Compound	Theory	Remark	Result
SnSe(100) [Pnma] covered by K2SO4(100) [Pnma], lattice match 2	ML-r²SCAN+rVV10 with HSE06 band edges	-	valence band offset ΔE_v (positive if lower in SnSe) -2.6 eV
CsPbBr3(010) [Pnma] covered by C(100) [Fd-3m]	ML-r²SCAN+rVV10 with HSE06 band edges	-	valence band offset ΔE_v (positive if lower in CsPbBr3) -1.1 eV
CuGaSe2(110) [I-42d] covered by Lu2Ti2O7(110) [Fd-3m]	ML-r²SCAN+rVV10 with HSE06 band edges	-	valence band offset ΔE_v (positive if lower in CuGaSe2) -2.9 eV
Ge(111) [Fd-3m] covered by Tl2PtCl6(111) [Fm-3m]	ML-r²SCAN+rVV10 with HSE06 band edges	-	valence band offset ΔE_v (positive if lower in Ge) -1.7 eV
Fm-3m SnF3(100) on C2/m Ga2O3(100)	ML-r²SCAN+rVV10 with HSE06 band edges	-	valence band offset ΔE_v (positive if lower in Ga2O3) 0.7 eV
GaSe(0001) [P-6m2] covered by CuAlS2(101) [I-42d]	ML-r²SCAN+rVV10 with HSE06 band edges	-	valence band offset ΔE_v (positive if lower in GaSe) -0.5 eV
SiS2(010) [Ibam] covered by Ga2O3(100) [C2/m]	ML-r²SCAN+rVV10 with HSE06 band edges	-	valence band offset ΔE_v (positive if lower in SiS2) -1.0 eV
Pnma Sr2Ge(010) on R-3c Al2O3(0001), fit 2	ML-r²SCAN+rVV10 with HSE06 band edges	-	valence band offset ΔE_v (positive if lower in Al2O3) 5.6 eV
NbBO4(110) [I4_1/amd] covered by Cu3NbS4(110) [P-43m]	ML-r²SCAN+rVV10 with HSE06 band edges	-	valence band offset ΔE_v (positive if lower in NbBO4) 3.1 eV
Cu2ZnSnS4(100) [I-4] covered by InSe(0001) [R3m]	ML-r²SCAN+rVV10 with HSE06 band edges	-	valence band offset ΔE_v (positive if lower in Cu2ZnSnS4) 0.8 eV
In4Sn3O12(001) [P-1] covered by HfSe2(0001) [P-3m1], lattice match 2	ML-r²SCAN+rVV10 with HSE06 band edges	-	valence band offset ΔE_v (positive if lower in In4Sn3O12) 2.1 eV
ZnO2H2(101) [P2_12_12_1] covered by BaTe(100) [Fm-3m]	ML-r²SCAN+rVV10 with HSE06 band edges	-	valence band offset ΔE_v (positive if lower in ZnO2H2) 2.8 eV
CuGaSe2(101) [I-42d] covered by Bi2GeTe4(0001) [R-3m]	ML-r²SCAN+rVV10 with HSE06 band edges	-	valence band offset ΔE_v (positive if lower in CuGaSe2) 0.0 eV
LaSb5O12(10-14) [R-3m] covered by AlInAs2(100) [P-4m2] [zincblende (110)]	ML-r²SCAN+rVV10 with HSE06 band edges	-	valence band offset ΔE_v (positive if lower in LaSb5O12) 2.8 eV
Ba2ZnO3(001) [C2/c] covered by NaF(100) [Fm-3m], lattice match 2	ML-r²SCAN+rVV10 with HSE06 band edges	-	valence band offset ΔE_v (positive if lower in Ba2ZnO3) -3.5 eV
P21/m ZrSe3(001) on F-43m InP(110)	ML-r²SCAN+rVV10 with HSE06 band edges	-	valence band offset ΔE_v (positive if lower in InP) -0.3 eV
GaGeTe(0001) [R-3m] covered by BaSi2O5(100) [Pnma]	ML-r²SCAN+rVV10 with HSE06 band edges	-	valence band offset ΔE_v (positive if lower in GaGeTe) -1.6 eV
Ta2O5(100) [C2/c] covered by TlCl(100) [Pm-3m]	ML-r²SCAN+rVV10 with HSE06 band edges	-	valence band offset ΔE_v (positive if lower in Ta2O5) 3.1 eV
C(110) [Fd-3m] covered by SrMg2Bi2(10-11) [P-3m1]	ML-r²SCAN+rVV10 with HSE06 band edges	-	valence band offset ΔE_v (positive if lower in C) 1.4 eV
BaZrN2(001) [P4/nmm] covered by ZnSe(110) [F-43m]	ML-r²SCAN+rVV10 with HSE06 band edges	-	valence band offset ΔE_v (positive if lower in BaZrN2) -2.1 eV
SiC2N4(110) [Pn-3m] covered by GdGaO3(001) [Pnma]	ML-r²SCAN+rVV10 with HSE06 band edges	4f levels left out	valence band offset ΔE_v (positive if lower in SiC2N4) -0.5 eV
ScAlN2(110) [Pmc2_1] [wurtzite (10-10)] covered by LiF(100) [Fm-3m]	ML-r²SCAN+rVV10 with HSE06 band edges	-	valence band offset ΔE_v (positive if lower in ScAlN2) -5.0 eV
Si3N4(0001) [P6_3/m] covered by RbCl(100) [Fm-3m]	ML-r²SCAN+rVV10 with HSE06 band edges	-	valence band offset ΔE_v (positive if lower in Si3N4) -2.8 eV
AgAlS2(101) [I-42d] covered by SrMg2As2(0001) [P-3m1]	ML-r²SCAN+rVV10 with HSE06 band edges	-	valence band offset ΔE_v (positive if lower in AgAlS2) 1.2 eV
BaZnF4(010) [Cmc2_1] covered by GeSb2Te4(0001) [R-3m]	ML-r²SCAN+rVV10 with HSE06 band edges	-	valence band offset ΔE_v (positive if lower in BaZnF4) 4.5 eV
NdN(100) [Fm-3m] covered by ZnSe(110) [F-43m]	ML-r²SCAN+rVV10 with HSE06 band edges	4f levels left out	valence band offset ΔE_v (positive if lower in NdN) -0.6 eV
YBO3(100) [Cmcm] covered by KMgF3(100) [Pm-3m]	ML-r²SCAN+rVV10 with HSE06 band edges	-	valence band offset ΔE_v (positive if lower in YBO3) -2.6 eV
Ge(110) [Fd-3m] covered by AgYTe2(100) [P-42_1m], lattice match 2	ML-r²SCAN+rVV10 with HSE06 band edges	-	valence band offset ΔE_v (positive if lower in Ge) -0.7 eV
I-43d Bi4Si3O12(110) on Pnma GdGaO3(100)	ML-r²SCAN+rVV10 with HSE06 band edges	4f levels left out	valence band offset ΔE_v (positive if lower in GdGaO3) 0.5 eV
P63/mmc MoSe2(0001) on Pmn21 Cu2MgSiSe4(010)	ML-r²SCAN+rVV10 with HSE06 band edges	-	valence band offset ΔE_v (positive if lower in Cu2MgSiSe4) 0.3 eV
CuInS2(101) [I-42d] covered by BaF2(111) [Fm-3m]	ML-r²SCAN+rVV10 with HSE06 band edges	-	valence band offset ΔE_v (positive if lower in CuInS2) -4.3 eV
MoS2(0001) [R3m] covered by Ga2AsP(100) [P-4m2] [zincblende (110)]	ML-r²SCAN+rVV10 with HSE06 band edges	-	valence band offset ΔE_v (positive if lower in MoS2) 0.3 eV